# ML estimates

ZnS<sub>1−x</sub>Te<sub>x</sub> (x = 0.125)/ZnS<sub>1−x</sub>Se<sub>x</sub> (x = 0.75) heterojunction on a (001) ZnSe substrate
functional: ML-HSE06+SOC
remark: this method failed a lab check
electron barrier from the first layer into the second layer: -0.1 eV

In<sub>x</sub>Ga<sub>1−x</sub>As (x = 0.125)/In<sub>x</sub>Ga<sub>1−x</sub>P (x = 0.25) heterojunction on a (001) InP substrate
functional: ML-HSE06+SOC
remark: this method failed a lab check
electron barrier from the first layer into the second layer: 0.4 eV

In<sub>0.125</sub>Ga<sub>0.875</sub>As<sub>0.4375</sub>Sb<sub>0.5625</sub>/aluminum arsenide heterojunction on a (110) GaAs substrate
functional: ML-HSE06+SOC
remark: this method failed a lab check
electron barrier from the first layer into the second layer: 0.1 eV

MgS0.3125Se0.6875/InAs on GaAs(110)
functional: ML-HSE06+SOC
remark: this method failed a lab check
electron barrier from the first layer into the second layer: -1.0 eV

gallium antimonide/GaP<sub>1−x</sub>Sb<sub>x</sub> (x = 0.75) heterojunction on a (001) InAs<sub>0.875</sub>Sb<sub>0.125</sub> substrate
functional: ML-HSE06+SOC
remark: this method failed a lab check
electron barrier from the first layer into the second layer: -0.2 eV

Hg<sub>0.1875</sub>Zn<sub>0.5</sub>Mg<sub>0.3125</sub>S<sub>0.25</sub>Te<sub>0.75</sub>/Cd<sub>0.75</sub>Mg<sub>0.25</sub>Se<sub>0.9375</sub>Te<sub>0.0625</sub> heterojunction on a (110) Ge substrate
functional: ML-HSE06+SOC
remark: this method failed a lab check
electron barrier from the first layer into the second layer: -0.4 eV

InAs<sub>1−x</sub>P<sub>x</sub> (x = 0.8125)/In<sub>0.25</sub>Al<sub>0.75</sub>P<sub>0.5</sub>Sb<sub>0.5</sub> heterojunction on a (001) GaSb substrate
functional: ML-HSE06+SOC
remark: this method failed a lab check
electron barrier from the first layer into the second layer: 0.6 eV

InAs0.75P0.25/AlAs0.125Sb0.875 on InAs(001)
functional: ML-HSE06+SOC
remark: this method failed a lab check
electron barrier from the first layer into the second layer: 1.2 eV

ZnSe<sub>1−x</sub>Te<sub>x</sub> (x = 0.6875)/aluminum arsenide heterojunction on a (001) GaAs substrate
functional: ML-HSE06+SOC
remark: this method failed a lab check
electron barrier from the first layer into the second layer: -0.3 eV

In<sub>x</sub>Al<sub>1−x</sub>P (x = 0.25)/gallium nitride heterojunction on a (0001) GaN substrate
functional: ML-HSE06+SOC
remark: this method failed a lab check
electron barrier from the first layer into the second layer: 0.0 eV

GaAs<sub>1−x</sub>P<sub>x</sub> (x = 0.0625)/gallium arsenide heterojunction on a (001) Ge substrate
functional: ML-HSE06+SOC
remark: this method failed a lab check
electron barrier from the first layer into the second layer: 0.0 eV

In<sub>0.4375</sub>Ga<sub>0.5625</sub>As<sub>0.625</sub>P<sub>0.375</sub>/gallium arsenide heterojunction on a (001) GaAs substrate
functional: ML-HSE06+SOC
remark: this method failed a lab check
electron barrier from the first layer into the second layer: 0.1 eV